Within ML-r²SCAN+rVV10 with HSE06 band edges, P63/mmc C(0001) on P-3m1 CaY2As2(0001) (remark: this method failed a lab check) is found to have a Φ_Bn of 0.74 eV.
PtSn (10-11) [P6_3/mmc] deposited on Sr2ZnN2 (110) [I4/mmm] was studied in ML-r²SCAN+rVV10 with HSE06 band edges (remark: this method failed a lab check), where its Φ_Bn equals 0.32 eV.
ruthenium dioxide (100) [P4_2/mnm] deposited on cesium oxide (0001) [R-3m] was studied in ML-r²SCAN+rVV10 with HSE06 band edges (remark: this method failed a lab check), where its Φ_Bn equals 1.82 eV.
Within ML-r²SCAN+rVV10 with HSE06 band edges, SrSn2As2 (0001) [R-3m] deposited on SiC2N4 (110) [Pn-3m] (remark: this method failed a lab check) is found to have a Φ_Bn of 2.45 eV.
Im-3m Fe(110) on P63mc AlN(11-20), fit 3 was studied in ML-r²SCAN+rVV10 with HSE06 band edges (remark: this method failed a lab check), where its Φ_Bn equals 2.65 eV.
Within ML-r²SCAN+rVV10 with HSE06 band edges, niobium phosphide (001) [I4_1md] deposited on lanthanum rhodate (100) [Pnma] (remark: this method failed a lab check) is found to have a Φ_Bn of 0.75 eV.
Within ML-r²SCAN+rVV10 with HSE06 band edges, Fm-3m Co2MnSi(110) on Fd-3m Ge(111) (remark: this method failed a lab check) is found to have a Φ_Bn of 0.61 eV.
Within ML-r²SCAN+rVV10 with HSE06 band edges, NdZn (110) [Pm-3m] deposited on osmium diphosphide (101) [Pnnm] (remark: this method failed a lab check; 4f levels left out) is found to have a Φ_Bn of 0.69 eV.
Fm-3m Ag(110) on F-43m AlSb(111)A, fit 3 was studied in ML-r²SCAN+rVV10 with HSE06 band edges (remark: this method failed a lab check), where its Φ_Bn equals 1.00 eV.
Within ML-r²SCAN+rVV10 with HSE06 band edges, P63/mmc Hf2S(10-12) on Cmce Ba5Sb4(001) (remark: this method failed a lab check) is found to have a Φ_Bn of 0.21 eV.
Pnma Ni3B(011) on F-43m AlP(110) was studied in ML-r²SCAN+rVV10 with HSE06 band edges (remark: this method failed a lab check), where its Φ_Bn equals 0.81 eV.
Within ML-r²SCAN+rVV10 with HSE06 band edges, I4/mcm TiSb2(110) on P-3m1 Ba5Nb4O15(0001) (remark: this method failed a lab check) is found to have a Φ_Bn of 0.65 eV.
P6/mmm ScB2(0001) on Pna21 CdP2(100) was studied in ML-r²SCAN+rVV10 with HSE06 band edges (remark: this method failed a lab check), where its Φ_Bn equals 0.91 eV.
Within ML-r²SCAN+rVV10 with HSE06 band edges, VIr3 (111) [Pm-3m] deposited on zinc antimonate (100) [P4_2/mnm] (remark: this method failed a lab check) is found to have a Φ_Bn of -0.06 eV.
trinickel phosphide (100) [I-4] deposited on strontium oxide (100) [Fm-3m] was studied in ML-r²SCAN+rVV10 with HSE06 band edges (remark: this method failed a lab check), where its Φ_Bn equals 1.82 eV.
scandium trialuminide (110) [Pm-3m] deposited on sodium chloride (100) [Fm-3m], coincidence cell 2 was studied in ML-r²SCAN+rVV10 with HSE06 band edges (remark: this method failed a lab check), where its Φ_Bn equals 1.49 eV.
platinum (110) [Fm-3m] deposited on yttrium orthosilicate (10-1) [C2/c] was studied in ML-r²SCAN+rVV10 with HSE06 band edges (remark: this method failed a lab check), where its Φ_Bn equals 3.28 eV.
Within ML-r²SCAN+rVV10 with HSE06 band edges, dicobalt silicide (001) [Pnma] deposited on MgSe2 (100) [Pa-3] (remark: this method failed a lab check) is found to have a Φ_Bn of 1.80 eV.
Within ML-r²SCAN+rVV10 with HSE06 band edges, cobalt (110) [Fm-3m] deposited on NaRhO2 (0001) [R-3m] (remark: this method failed a lab check) is found to have a Φ_Bn of 2.11 eV.
PrMg (100) [Pm-3m] deposited on silver gallium sulfide (101) [I-42d] was studied in ML-r²SCAN+rVV10 with HSE06 band edges (remark: this method failed a lab check; 4f levels left out), where its Φ_Bn equals 0.43 eV.
Within ML-r²SCAN+rVV10 with HSE06 band edges, Cu3Sn (001) [Pmmn] deposited on K2MgH4 (001) [I4/mmm] (remark: this method failed a lab check) is found to have a Φ_Bn of 2.19 eV.
molybdenum disilicide (001) [I4/mmm] deposited on barium metaniobate (021) [C222_1] was studied in ML-r²SCAN+rVV10 with HSE06 band edges (remark: this method failed a lab check), where its Φ_Bn equals 0.37 eV.
Pa-3 CoS2(100) on Pm-3m BaSnO3(110) was studied in ML-r²SCAN+rVV10 with HSE06 band edges (remark: this method failed a lab check), where its Φ_Bn equals -0.32 eV.
P63/mmc NbSe2(0001) on Pnma LaYO3(100) was studied in ML-r²SCAN+rVV10 with HSE06 band edges (remark: this method failed a lab check), where its Φ_Bn equals 4.86 eV.